Compound	Space group	Functional	K_0 [GPa]
CuScSn₂S₅	Cmc2₁, #36	ML-r²SCAN+rVV10	44.7
Ga₅Ge₂As₅Te₄	P222₁, #17	ML-r²SCAN+rVV10	50.2